Estimates, from a fitted model

For each compound: ML-estimated optical dielectric constant; ML-estimated rigidity [gigapascals]
SnP$_2$O$_6$: 3.05 26.0
Ce$_2$Cs$_2$Ag$_6$S$_7$: 5.6 15.7
Pmn21 Zn4STe3: 6.8 25.7
hexagonal Si$_{0.05}$C$_{0.95}$ (P6$_3$/mmc): 5.8 110
Sr3Fe2MoS9: 7.5 21.8
BaCr$_2$S$_4$: 7.1 34.4
MgBr$_{1.96}$Cl$_{0.04}$: 3.28 11.4
Ba$_2$Mg$_{1.97}$Mn$_{0.03}$Fe$_{12}$O$_{22}$: 4.65 51